Estimates, from a fitted model

# ML-estimated Debye temperature [kelvins]; ML-estimated modulus of elasticity [GPa]
NaSn2S2 (R-3m), 220 39.4
SrAl7Au3, 324 122
Mn2.15Os5V1.94Mo0.06, 371 348
LuSnGa, 244 101
Pr0.92Ce0.08NiPb (P-62m), 210 86
HoB2Pd2, 294 146
Al3Co0.47Cu1.53 (P-3m1), 489 176
ReMo4C3, 541 433
Ba0.072Sr0.828Sb0.84Te, 189 49.4
Rh5Ge1.03P1.97, 316 199
Co3P0.8As0.2, 426 205
Nb0.4Ti0.6 (Im-3m), 238 66
PtC3, 358 153
Sr2MnZn2P2O2 (I4/mmm), 289 115
TlIn3Te5, 143 31.1
KMnP3HO10, 391 64